This document contains no calculations or measurements, only machine-learned estimates of what each named method would give. Some random noise has been added.

The predicted interstitial-to-cluster binding energy for an extra Mn atom between lattice sites held at a dopant-vacancy complex of composition Te2V in silicon (remark: all defects neutral), using ML-estimated HSE06, is 1.65 eV.
System: a complex of an interstitial Mo atom and an extra N atom between lattice sites at nearest-neighbour separation in silicon (remark: all defects neutral); functional: ML-estimated HSE06; defect-pair binding energy: 2.02 eV.
The ML-estimated HSE06 number for the association energy (energy released on pairing, with all species neutral) of substitutional Mg adjacent to Au at an interstitial site in germanium is 2.5 eV.
Our ML-estimated HSE06 estimate of the interstitial trapping energy (energy before capture minus energy after, neutral charge states throughout) for the Pt interstitial attached to a cluster of four N substituted next to a vacancy in Si (Fd-3m) is 0.7 eV.
The trap binding energy (last interstitial only, all species neutral, positive if trapped) for a monovacancy with four C substituted in its first shell in silicon with one Hf atom in an interstitial position attached, according to ML-estimated HSE06, is 5.5 eV.
Result for a vacancy decorated with one P and one Al on adjacent substitutional sites in Si (Fd-3m) (remark: all defects neutral), ML-estimated HSE06 level, cumulative binding energy: about 3.4 eV.
Going by ML-estimated HSE06, the neutral-interstitial binding energy for the Ti_i defect attached to a single InV defect in silicon should be 2.03 eV.
The ML-estimated HSE06 number for the pair dissociation energy (energy needed to split the neutral pair into isolated neutral defects) of substitutional Pt and interstitial Zr on neighbouring sites in silicon is about 2.0 eV.
For the vacancy-dopant cluster binding energy (amount by which the neutral cluster lies below all its isolated neutral parts) of the N3SV complex in Si (Fd-3m), ML-estimated HSE06 yields about 10.58 eV.
We consider the Mg-on-Ge substitution with one Hf atom in place of a host Ge atom as its nearest neighbour in SiGe, ordered as zinc blende (the real alloy is random), for which the ML-estimated HSE06 pair dissociation energy (energy needed to split the neutral pair into isolated neutral defects) is 0.48 eV.
Evaluating the interstitial-to-cluster binding energy for the Ti interstitial attached to a single TeV defect in germanium (remark: all defects neutral) with ML-estimated HSE06 gives 3.0 eV.
For the pair binding energy (energy of the isolated neutral defects minus that of the neutral pair) of one Fe atom in place of a host Ge atom as a nearest neighbour of B on the Ge sublattice in germanium, ML-estimated HSE06 yields 0.2 eV.
Note on the Ru_i defect paired with interstitial Pt at nearest-neighbour distance in germanium: binding energy (separated minus paired, all defects neutral) with ML-estimated HSE06 is about 1.3 eV.
